Output of a DFT surrogate (not first-principles results):

[ML-RPBE] Ni3CuSi4 (Pm, #6), (20-1) surface: ΔE_ads(CO) at the RPBE level = -0.69 eV